Estimates from a network trained on simulations for known or invented materials.

ML-r2SCAN run on crystalline TaTiN2 in contact with a-HfSiO4, with 7 interfacial O atoms per nm² (remark: a learned potential made the glass) finished: rigid work of separation = 3.11 J/m²
ML-r2SCAN run on CoBe4Si (space group F-43m) finished: ΔE_f = -0.11 eV atom⁻¹
ML-r2SCAN+rVV10 run on amorphous As39Ge9Te25S27 (remark: a learned potential made the glass) finished: formation energy relative to the pure elements = -0.01 eV atom⁻¹
an ML model of a learned potential run on non-crystalline Al–Ta–O–N (37.1 at.% Al, 5.1 at.% Ta, 37 at.% O and 20.8 at.% N) finished: volumetric mass density = 3.97 g/cm³
ML-r2SCAN+U run on Fe(NO3)2 (iron dinitrate) (space group #14), at 300 K finished: isotopically pure κ_ph = 2.01 W/(m·K)
ML-r2SCAN+rVV10 run on C9H12N4O4Sr (space group P-1) finished: effective hole mass = 10.5 mₑ
ML-r2SCAN+rVV10 run on Ca4Sb2Se (space group I-42d) finished: CBM effective mass = 1.19 mₑ
ML-r2SCAN run on WCaSr2O6 (space group #225), temperature: 300 finished: isotopically pure average lattice thermal conductivity at room temperature (r2SCAN, BTE) = 1.82 W/(m·K)
ML-r2SCAN run on GaSb(110)/La3Sn7 interface finished: interfacial energy γ = 0.05 J/m²
ML-r2SCAN run on K2CaC2O6 (space group #166) finished: modulus of rigidity (G) = 23.0 GPa
ML-r2SCAN+rVV10 run on Os(0001) deposited on TiSi-terminated Ti5Si3(10−11) (remark: this method failed a lab check) finished: work of separation = 4.60 J/m²
ML-r2SCAN+rVV10 with HSE06 band edges run on Ag(110) contact to 1L-HfS2 (remark: this method failed a lab check) finished: E_c − E_F at the interface = 0.23 eV
ML-r2SCAN run on IrZn in contact with a-Al2O3, with 7 interfacial O atoms per nm² (remark: a learned potential made the glass) finished: rigid work of separation = 2.42 J/m²
ML-r2SCAN run on 3C-SiC(110)/V3Ir interface finished: interfacial energy γ = 2.35 J/m²
ML-r2SCAN+rVV10 run on InPr5As4 (space group #63) finished: modulus of rigidity (G) = 39.5 GPa
ML-HSE06 run on B2CS (space group #26) finished: optical permittivity ε_opt = 6.93